The following values are all machine-learning estimates of the named functional's results, rather than calculations or measurements. Some random noise has been added.

Our ML-predicted r2SCAN+rVV10 estimate of the interfacial work of separation for MoO3(100) (molybdite structure) covered first with C at 0.33 monolayer coverage and then with Ru(0001) (remark: this method failed a lab check: a work of adhesion's change between two substrates) is 1.1 J/m2.
Within the ML-predicted r2SCAN+rVV10 approximation, the work of separation (relaxed, with the impurity staying on whichever surface gives the lower energy) for an overlayer of Au(001) on rhombohedral MoB2-type MoB2(10-14) with a sheet density of 7.1e14 Zr atoms per cm² at the buried interface (remark: this method has passed no lab check, and failed one on pairs that react) takes the value 3.92 J/m².
[ML-predicted r2SCAN] The relaxed separation energy per unit area for the Au(001)/IrO2(110) (rutile structure) boundary decorated with Zr at a coverage of 1.22 ML (remark: not checked against measurements) is 3.4 J/m².
With the ML-predicted r2SCAN functional, the interface segregation energy (lowest-energy interface site minus semiconductor bulk site) for P substituting for Si at the interface between amorphous Zr0.6Tm0.4O1.54N0.17 and Si(001) (remark: an idealized interface; a learned potential made the glass) works out to -0.9 eV.
Question: For amorphous Ta0.7La0.3O2.2 on Si(001) with the P-on-Si substitution at the interface (remark: an idealized interface; a learned potential made the glass), what is the dopant segregation energy in ML-predicted r2SCAN? Answer: about -0.27 eV.
Property: neutral-pair binding energy (positive when the pair is more stable than its separate neutral parts); system: Si at a site normally held by O next to one Zr atom in an interstitial position in rutile SnO2; ML-predicted HSE06 value: about -0.9 eV.
In this work, the interstitial binding energy (relative to the existing neutral cluster and a distant neutral interstitial, positive if bound) for Mn at an interstitial site attached to the vacancy-centred Bi3V cluster in Ge (Fd-3m) at the ML-predicted HSE06 level is 1.40 eV.
Using ML-predicted HSE06, we find that the neutral-state binding energy for one P atom in place of a host Si atom and substitutional Mn on the Si site on neighbouring sites in silicon is 2.2 eV.
For CoAl(110) deposited over 1/4 ML of B on MoB2(01-12) (rhombohedral MoB2 structure) (remark: this method has passed no lab check, and failed one on pairs that react), the ML-predicted r2SCAN+rVV10 relaxed separation work is 3.9 J/m2.
ML-predicted HSE06 | Nb at an interstitial site adjacent to the B interstitial in Sc2O3 (Ia-3) | neutral-state binding energy | 1.0 eV
ML-predicted HSE06 puts the pairwise binding energy for the Cu_Al substitutional defect with the Mo_i defect as its nearest neighbour in θ-Al2O3 (remark: all defects neutral) at about 6.8 eV.
Density functional theory with ML-predicted HSE06 puts the defect-pair binding energy for an added Li atom on top of the layer and the vanadium-on-Te substitution in adjacent positions in the monolayer MoTe2 lattice (remark: all defects neutral) at about 1.41 eV.
The ML-predicted r2SCAN value of the interface segregation energy (referenced to the dopant inside the semiconductor, negative if the best interface site attracts it) for the Na_i defect at the buried interface of ZrGe2 (C49)-covered SiGe(110) (remark: an idealized interface) is -1.9 eV.
With ML-predicted HSE06, the defect-pair binding energy for the Ni_Si substitutional defect and Zn at a site normally held by Si side by side in SiGe (remark: all defects neutral) is 0.7 eV.
ML-predicted HSE06 puts the attachment energy (one extra neutral interstitial joining a neutral cluster, positive if bound) for the dopant-decorated vacancy Se3V in germanium with interstitial O attached at 0.6 eV.
The short answer is that the ML-predicted HSE06 total binding energy (energy released on assembling the neutral cluster from isolated neutral defects) for a vacancy with one As and three P on neighbouring lattice sites in silicon is 7.1 eV.
We report the ML-predicted r2SCAN bulk-to-interface segregation energy for a substitutional B atom at the buried interface of Be5Au-covered Si(110) (remark: an idealized interface) as -0.53 eV.
The predicted interfacial segregation energy for the Al-on-Si substitution at the junction of VSi2 and Si(110) (remark: an idealized interface), using ML-predicted r2SCAN, is -1.4 eV.
